Surrogate-model predictions

[ML-estimated r2SCAN+rVV10] Ga (010) coating on SnO2 (101) (remark: this method failed a lab check: a work of adhesion's change between two substrates): work of separation = 2.03 J/m²
[ML-estimated r2SCAN+rVV10] TaSi2 (10-10) on a TbMg (110) substrate: work of separation = 2.77 J/m²
[ML-estimated r2SCAN+rVV10] I4/mcm Co2B(101) on P63/mcm Zr5Si3(0001): work of separation = 4.13 J/m²
[ML-estimated r2SCAN+rVV10] Fe (100) on a Pr2O2S (01-11) substrate (remark: this method failed a lab check: work of separation): work of separation = 1.53 J/m²
[ML-estimated r2SCAN+rVV10] LuMg (100) on a HfSi2 (021) substrate: work of separation = 3.09 J/m²
[ML-estimated r2SCAN+rVV10] Fd-3m TiW(100) [bcc (100)] on Fm-3m NiSi2(111): work of separation = 4.24 J/m²
[ML-estimated r2SCAN+rVV10] Pnma SrCO3(001) on Cmcm Ta3N5(001): work of separation = 1.42 J/m²
[ML-estimated r2SCAN+rVV10] Ru (10-10) on a Nb3B2 (110) substrate: work of separation = 5.72 J/m²
[ML-estimated r2SCAN+rVV10] LiGa (111) on a RbLaO2 (0001) substrate (remark: this method failed a lab check: work of separation): work of separation = 0.27 J/m²
[ML-estimated r2SCAN+rVV10] NbSi2 (10-10) on a Ni3C (01-12) substrate: work of separation = 4.53 J/m²
[ML-estimated r2SCAN+rVV10] TiIr3 (100) on a ZnO (10-10) substrate (remark: this method failed a lab check: work of separation): work of separation = 2.57 J/m²
[ML-estimated r2SCAN+rVV10] NaTlO2 (10-14) on a hexagonal GaN (10-10) substrate: work of separation = 1.41 J/m²
[ML-estimated r2SCAN+rVV10] Zn (0001) coating on MgWO4 (−111) (remark: this method failed a lab check: a work of adhesion's change between two substrates): work of separation = 0.38 J/m²
[ML-estimated r2SCAN+rVV10] Rh2P (111) on a Ti2GaN (0001) substrate: work of separation = 4.58 J/m²
[ML-estimated r2SCAN+rVV10] Pb (111) on a SrMg2Bi2 (0001) substrate (remark: this method failed a lab check: work of separation): work of separation = 0.73 J/m²
[ML-estimated r2SCAN+rVV10] Al (110) on a PtSb (10-11) substrate: work of separation = 3.03 J/m²
[ML-estimated r2SCAN+rVV10] FePd (101) on a LaSb (100) substrate: work of separation = 1.98 J/m²
[ML-estimated r2SCAN+rVV10] NbIr3 (100) on a ZnSe (110) substrate (remark: this method failed a lab check: work of separation): work of separation = 2.22 J/m²
[ML-estimated r2SCAN+rVV10] SrRuO3 (100) on an ilmenite-type CaSnO3 (10-14) substrate (remark: this method failed a lab check: work of separation): work of separation = 1.92 J/m²
[ML-estimated r2SCAN+rVV10] P6422 TaSi2(10-11) on Pnma Ca2Ge(001) (remark: this method failed a lab check: work of separation): work of separation = 1.9 J/m²
[ML-estimated r2SCAN+rVV10] TiSi2 (010) [Cmcm] on a ZnO (10-10) substrate (remark: this method failed a lab check: work of separation): work of separation = 2.21 J/m²
[ML-estimated r2SCAN+rVV10] ScNiBi (110) on an InAs (110) substrate: work of separation = 1.85 J/m²
[ML-estimated r2SCAN+rVV10] P42/mnm SnO2(101) on P63mc InN(10-10): work of separation = 1.49 J/m²
[ML-estimated r2SCAN+rVV10] Mn2Au (001) on a Ca2SiO4 (100) substrate (remark: this method failed a lab check: work of separation): work of separation = 1.04 J/m²